At the ML-r2SCAN level, tetragonal Sc2Cu2Sr3O5Te2 in I4/mmm, no. 139 shows an electron effective mass of 0.66 m_0.

According to ML-r2SCAN, tetragonal KH4F5 in I4_1/a, no. 88 has an electron effective mass of 0.61 m_0.

At the ML-r2SCAN+rVV10 level, monoclinic Mg2Ba2As3 in C2/m, no. 12 shows an electron effective mass of 0.54 m_0.

At the ML-r2SCAN+U level, monoclinic Mg17BiLaO20 in P2_1/m, no. 11 shows an electron effective mass of 0.88 m_0.

According to ML-r2SCAN, monoclinic Hf4Y2BaTe12 in C2/m, no. 12 has an electron effective mass of 0.54 m_0.

At the ML-r2SCAN+rVV10 level, trigonal ordered Mg0.5Cd0.5Se in P3m1, no. 156 shows an electron effective mass of 0.167 m_0.

According to ML-r2SCAN, monoclinic VBeCsS3 in P2_1/m, no. 11 has an electron effective mass of 3.4 m_0.

According to ML-r2SCAN+rVV10, CdBeTe2 in Cm has an electron effective mass of 0.36 m_0.

At the ML-r2SCAN+U level, monoclinic ZnTiCa2O6 in P2_1/m, no. 11 shows an electron effective mass of 1.46 m_0.

According to ML-r2SCAN, monoclinic CsNa2Be6B5O15 in C2, no. 5 has an electron effective mass of 0.59 m_0.

At the ML-r2SCAN level, cubic PtGeO in P2_13, no. 198 shows an electron effective mass of 0.95 m_0.

According to ML-r2SCAN+rVV10, monoclinic C10H10B2N4 in P2_1/m, no. 11 has an electron effective mass of 3.3 m_0.

According to ML-r2SCAN, rhombohedral RbBiS2O8 in R-3, no. 148 has an electron effective mass of 1.35 m_0.

At the ML-r2SCAN+U+rVV10 level, monoclinic VTlRbBr6 in C2, no. 5 shows an electron effective mass of 7.1 m_0.

According to ML-r2SCAN, orthorhombic ZnSr4O5 in C222_1, no. 20 has an electron effective mass of 0.41 m_0.

According to ML-r2SCAN, without spin-orbit coupling, over all directions, orthorhombic Ni4Zn6Mg5O15 in Cmc2_1, no. 36 has an electron effective mass of 0.37 m_0.

According to ML-r2SCAN+rVV10, Rb3LaCl6 in R-3 has an electron effective mass of 27.2 m_0.

At the ML-r2SCAN+U level, monoclinic In2Mn3Ca2N2F18 in C2/c, no. 15 shows an electron effective mass of 17.6 m_0.

At the ML-r2SCAN+rVV10 level, orthorhombic S3H7N2NaO5 in P2_12_12_1, no. 19 shows an electron effective mass of 3.1 m_0.

At the ML-r2SCAN level, La3ScO6 in Ia-3 shows an electron effective mass of 0.76 m_0.

According to ML-r2SCAN, Na2Pb3PuS6 in C2/m has an electron effective mass of 14.7 m_0.

According to ML-r2SCAN+rVV10, CaTl2SnTe4 in I222 has an electron effective mass of 0.47 m_0.

At the ML-r2SCAN level, YAM (Al2Y4O9) shows an electron effective mass of 0.54 m_0.

At the ML-r2SCAN+U+rVV10 level, monoclinic MnCu2Rb2Cl6 in C2/m, no. 12 shows an electron effective mass of 0.46 m_0.

At the ML-r2SCAN+rVV10 level, Al2Ge2O7 in P21/c shows an electron effective mass of 0.41 m_0.

At the ML-r2SCAN+rVV10 level, triclinic C12H10O4 in P-1, no. 2 shows an electron effective mass of 4.2 m_0.

At the ML-r2SCAN+U level, CuNbF6 in R-3 shows an electron effective mass of 7.2 m_0.

At the ML-r2SCAN+U level, tetragonal CrLaO4 in I4_1/amd, no. 141 shows an electron effective mass of 3.3 m_0.

At the ML-r2SCAN+rVV10 level, triclinic Te7H9ClN4O4S in P-1, no. 2 shows an electron effective mass of 0.89 m_0.

At the ML-r2SCAN+rVV10 level, monoclinic C7H16NAsSi in P2_1/m, no. 11 shows an electron effective mass of 2.24 m_0.

According to ML-r2SCAN, trigonal MgBa7Sb3H7 in P-3m1, no. 164 has an electron effective mass of 0.59 m_0.

At the ML-r2SCAN level, orthorhombic La3BO3N2 in Pnma, no. 62 shows an electron effective mass of 0.78 m_0.